Within ML-r²SCAN, MoN on ZnO(000-1) is found to have an interface energy of -2.5 J/m².